According to ML-r2SCAN+rVV10 with HSE06 band edges, the copper(100)/1L-ZrNCl junction (remark: this method failed a lab check) has an n-type Schottky barrier height of 0.12 eV.
At the ML-r2SCAN+rVV10 with HSE06 band edges level, the vanadium(110)/1L-HfS₂ junction (remark: this method failed a lab check) shows an n-type Schottky barrier height of 0.50 eV.
According to ML-r2SCAN+rVV10 with HSE06 band edges, the hafnium ditelluride/1L-GaTe junction (remark: this method failed a lab check) has an n-type Schottky barrier height of 1.28 eV.
At the ML-r2SCAN+rVV10 with HSE06 band edges level, monolayer MoTe2 on Al(111) (remark: this method failed a lab check) shows an n-type Schottky barrier height of 0.45 eV.
According to ML-r2SCAN+rVV10 with HSE06 band edges, the palladium(111)/1L-GaS junction (remark: this method failed a lab check) has an n-type Schottky barrier height of 1.16 eV.
According to ML-r2SCAN+rVV10 with HSE06 band edges, the copper(111)/1L-WS₂ junction (remark: this method failed a lab check) has an n-type Schottky barrier height of 0.56 eV.
At the ML-r2SCAN+rVV10 with HSE06 band edges level, the zirconium silicon sulfide/1L-phosphorene junction (remark: this method failed a lab check) shows an n-type Schottky barrier height of 0.85 eV.
At the ML-r2SCAN+rVV10 with HSE06 band edges level, the graphite/1L-phosphorene junction (remark: this method failed a lab check) shows an n-type Schottky barrier height of 0.74 eV.
At the ML-r2SCAN+rVV10 with HSE06 band edges level, the antimony(0001)/1L-ZrS₂ junction (remark: this method failed a lab check) shows an n-type Schottky barrier height of 0.25 eV.
According to ML-r2SCAN+rVV10 with HSE06 band edges, the lead(111)/1L-SnS₂ junction (remark: this method failed a lab check) has an n-type Schottky barrier height of 0.16 eV.
At the ML-r2SCAN+rVV10 with HSE06 band edges level, the arsenic(0001)/1L-ZrS₂ junction (remark: this method failed a lab check) shows an n-type Schottky barrier height of 0.26 eV.
At the ML-r2SCAN+rVV10 with HSE06 band edges level, monolayer h-BN on Ag(100) (remark: this method failed a lab check) shows an n-type Schottky barrier height of 2.47 eV.
At the ML-r2SCAN+rVV10 with HSE06 band edges level, monolayer Bi2Te3 on Sn(100) (remark: this method failed a lab check) shows an n-type Schottky barrier height of -0.65 eV.
According to ML-r2SCAN+rVV10 with HSE06 band edges, monolayer SnSe on HfTe2 (remark: this method failed a lab check) has an n-type Schottky barrier height of 1.44 eV.
According to ML-r2SCAN+rVV10 with HSE06 band edges, the silver(111)/1L-WSi₂N₄ junction (remark: this method failed a lab check) has an n-type Schottky barrier height of 0.67 eV.
According to ML-r2SCAN+rVV10 with HSE06 band edges, the titanium disulfide/1L-PbI₂ junction (remark: this method failed a lab check) has an n-type Schottky barrier height of 1.69 eV.
According to ML-r2SCAN+rVV10 with HSE06 band edges, the tin(100)/1L-α-In₂Se₃ (octahedral indium down) junction (remark: this method failed a lab check) has an n-type Schottky barrier height of -0.46 eV.
According to ML-r2SCAN+rVV10 with HSE06 band edges, monolayer WSi2N4 on TiC(100) (remark: this method failed a lab check) has an n-type Schottky barrier height of 1.39 eV.
At the ML-r2SCAN+rVV10 with HSE06 band edges level, the vanadium nitride (100)/1L-ZrSe₃ junction (remark: this method failed a lab check) shows an n-type Schottky barrier height of 0.36 eV.
At the ML-r2SCAN+rVV10 with HSE06 band edges level, monolayer GaS on AuAl2(111) (remark: this method failed a lab check) shows an n-type Schottky barrier height of 0.58 eV.
At the ML-r2SCAN+rVV10 with HSE06 band edges level, the aluminum(100)/1L-SnO junction (remark: this method failed a lab check) shows an n-type Schottky barrier height of 1.65 eV.
At the ML-r2SCAN+rVV10 with HSE06 band edges level, the iridium(111)/1L-PtS₂ junction (remark: this method failed a lab check) shows an n-type Schottky barrier height of 1.27 eV.
According to ML-r2SCAN+rVV10 with HSE06 band edges, the lead(100)/1L-α-In₂Se₃ (octahedral indium down) junction (remark: this method failed a lab check) has an n-type Schottky barrier height of -0.48 eV.
At the ML-r2SCAN+rVV10 with HSE06 band edges level, the gold(100)/1L-GeS junction (remark: this method failed a lab check) shows an n-type Schottky barrier height of 1.09 eV.
At the ML-r2SCAN+rVV10 with HSE06 band edges level, the aluminum(100)/1L-PtS₂ junction (remark: this method failed a lab check) shows an n-type Schottky barrier height of 1.09 eV.
According to ML-r2SCAN+rVV10 with HSE06 band edges, monolayer SnSe on VSe2 (remark: this method failed a lab check) has an n-type Schottky barrier height of 1.46 eV.
At the ML-r2SCAN+rVV10 with HSE06 band edges level, the ruthenium(101̄1)/1L-α-In₂Se₃ (octahedral indium down) junction (remark: this method failed a lab check) shows an n-type Schottky barrier height of -0.09 eV.
According to ML-r2SCAN+rVV10 with HSE06 band edges, monolayer Bi2Se3 on TiS2 (remark: this method failed a lab check) has an n-type Schottky barrier height of 0.35 eV.
According to ML-r2SCAN+rVV10 with HSE06 band edges, the ruthenium aluminide (110)/1L-SnS₂ junction (remark: this method failed a lab check) has an n-type Schottky barrier height of 0.77 eV.
At the ML-r2SCAN+rVV10 with HSE06 band edges level, the gallium(010)/1L-h-BN junction (remark: this method failed a lab check) shows an n-type Schottky barrier height of 3.26 eV.
According to ML-r2SCAN+rVV10 with HSE06 band edges, the dicalcium nitride/1L-HfS₂ junction (remark: this method failed a lab check) has an n-type Schottky barrier height of 0.17 eV.
According to ML-r2SCAN+rVV10 with HSE06 band edges, the antimony(011̄2)/1L-Bi₂Se₃ junction (remark: this method failed a lab check) has an n-type Schottky barrier height of -0.73 eV.